Estimated by a model fitted to DFT

According to surrogate r²SCAN+rVV10, orthorhombic Sr₂In₂O₅(100) on a cubic SrF₂(110) substrate has a work of separation of 0.91 J/m².

At the surrogate r²SCAN+rVV10 level, L12 TmIn₃(110) on an antifluorite Rh₂P(110) substrate shows a work of separation of 2.75 J/m².

According to surrogate r²SCAN+rVV10, L12 Ni₃Si(111) on an orthorhombic Ca₃VN₃(010) substrate (remark: this method failed a lab check: work of separation) has a work of separation of 1.37 J/m².

According to surrogate r²SCAN+rVV10, AlB2-type ThNi₂(0001) on a CsCl-type HoRh(111) substrate has a work of separation of 3.97 J/m².

According to surrogate r²SCAN+rVV10, P-31c Ti6O(0001) on R-3c Ga2O3(0001) (remark: this method failed a lab check: work of separation) has a work of separation of 3.06 J/m².

At the surrogate r²SCAN+rVV10 level, tetragonal Ir₃Si(001) on a C49 ZrSi₂(001) substrate shows a work of separation of 4.85 J/m².

According to surrogate r²SCAN+rVV10, hexagonal TaS₂(0001) on a cubic NaCl(100) substrate (remark: this method failed a lab check: work of separation) has a work of separation of 0.27 J/m².

At the surrogate r²SCAN+rVV10 level, Fddd TiSi2(001) on P-4m2 AlInAs2(100) [zincblende (110)] (remark: this method failed a lab check: work of separation) shows a work of separation of 1.52 J/m².

At the surrogate r²SCAN+rVV10 level, tetragonal BaTiO₃(110) on a NaCl-type KH(100) substrate shows a work of separation of 0.42 J/m².

At the surrogate r²SCAN+rVV10 level, rhombohedral Ni₃Se₂(101̄1) on a hexagonal BaAg₅(0001) substrate shows a work of separation of 1.38 J/m².

At the surrogate r²SCAN+rVV10 level, hexagonal GaN(112̄0) on a scheelite-type CaZnF₄(001) substrate shows a work of separation of 2.03 J/m².

At the surrogate r²SCAN+rVV10 level, fcc Cu(100) on an orthorhombic CaSnO₃(010) substrate (remark: this method failed a lab check: work of separation) shows a work of separation of 1.77 J/m².